Output of a DFT surrogate (not simulated directly):

With ML-GW (G₀W₀@r²SCAN), we obtain for O6 P2 Pd1 Si1 [I-42d] a predicted energy band gap of 4.46 eV.